# Properties predicted by machine learning for known or invented materials (not simulated directly)

Compound, Symmetry, Theory, Hole effective mass [mₑ]
monoclinic TeGe2Se3, P2_1, ML-r²SCAN+rVV10, 0.97
monoclinic Tl2CuHgCl6, C2/m, ML-r²SCAN+rVV10, 3.18
RbLiPbSe2, C2/m, ML-r²SCAN+rVV10, 2.26
orthorhombic Ga2FeO4, Pnma, ML-r²SCAN, 21.3
Rb2UNiBiS6, R3, ML-r²SCAN+rVV10, 7.9
orthorhombic Cs2SnSb2, Ibam, ML-r²SCAN+rVV10, 0.96
triclinic C13H9ICl2O2, P-1, ML-r²SCAN+rVV10, 7.0
monoclinic Ba2SrPbO4, P2/m, ML-r²SCAN+rVV10, 0.85
tetragonal AlZrTaO6, P4_2nm, ML-r²SCAN, 1.89
Cs2HfSeS2, Cmcm, ML-r²SCAN, 0.93
BaCeTiAs3O11, C2/m, ML-r²SCAN, 48
cubic Nd3Sm2Ga5Cl20, I2_13, ML-r²SCAN+rVV10, 5.8